Properties predicted by machine learning for real and hypothetical materials (not first-principles results):

## Sc2ZnBi2 in P-3m1
ML-r²SCAN+rVV10 results
Young's modulus: 65 GPa

## Nd2MgCu2 in P4/mbm
ML-DFT (r2SCAN) results
Young's modulus: 43.5 GPa